Values estimated by a neural network (not first-principles results)

We ran ML-r²SCAN+rVV10 on B1 LiF(100) with a cubic La₂Hf₂O₇(110) overlayer and found that its minimum distance across the interface d_min is 1.95 Å.
We ran ML-r²SCAN+rVV10 on sulvanite-type Cu₃TaTe₄(100) with a 3C-Ag(100) overlayer and found that its minimum distance across the interface d_min is 2.62 Å.